Machine-learning estimates, not calculations

sinoite (Si2N2O), vanadium interstitial defect paired with P incorporated on the Si sublattice by ML-predicted DFT-HSE06 => pairing energy (P_Si^1- + vanadium_i^1- -> (P_Si-vanadium_i)^2-, positive if bound) 2.21 eV
A-La2O3, Mn_La substitution paired with substitutional yttrium on the lanthanum sublattice by estimated HSE06 (remark: shallow levels aren't counted) => +2/+1 level, VBM-referenced 0.76 eV
rutile GeO2, Sb atom occupying a Ge site paired with Zn on the Ge site by ML-predicted HSE06 => complex binding energy for total charge 0 0.65 eV
monoclinic ZrO2, one B atom in place of a host Zr atom and one La atom in place of a host Zr atom on neighbouring sites by ML-predicted HSE06 => binding energy (positive if they attract) (B_Zr(+2) + La_Zr(0) → B_Zr–La_Zr(+2)) 1.54 eV
AlAs [F-43m], interstitial N diffusion, zinc-blende, charge +2 by surrogate HSE06 => rate-limiting migration barrier 1.8 eV
4H-SiC, N_Si substitutional defect directly beside Be occupying one Si site by ML-estimated HSE06 => complex binding energy for total charge -2 0.43 eV
zinc-blende GaAs, As on Ga's site next to Br on As's site by ML-HSE06 (remark: shallow levels aren't counted) => transition level above valence band (+2/0) 0.96 eV
silicon, interstitial chromium paired with a nitrogen interstitial by surrogate HSE06 (remark: shallow levels aren't counted) => transition level above valence band (+1/0) 0.42 eV
monoclinic HfO2, beryllium atom occupying a hafnium site next to titanium on the hafnium site by ML-HSE06 => binding energy associated with Be_Hf(0) + Ti_Hf(0) → Be_Hf–Ti_Hf(0) 0.44 eV
WSe2 [P63/mmc], migration of interstitial sulfur, bulk 2H, charge -2 by surrogate HSE06 => migration barrier 1.48 eV
sphalerite ZnSe, Sn_Zn-Zr_Zn complex by estimated HSE06 => energy gain upon Sn_Zn(+2) + Zr_Zn(+2) → Sn_Zn–Zr_Zn(+4) -1.32 eV
Sc2O3 [Ia-3], migration of interstitial W, bixbyite, charge +4 by ML-predicted r2SCAN => migration barrier 2.41 eV